ML-r2SCAN gives the Cu5Mg4Zn (113) surface (P4/mmm, #123) a work function φ of 3.94 eV.
ML-r2SCAN gives the AgCa3Zn2 (112) surface (P4/mmm, #123) a work function φ of 2.92 eV.
ML-r2SCAN gives the Pt6Rh2V (001) surface (C2/m, #12) a work function φ of 5.24 eV.
ML-r2SCAN gives the Ho3Ir2La4O6Rh2Ru3 (001) surface (P2/m, #10) a work function φ of 2.26 eV.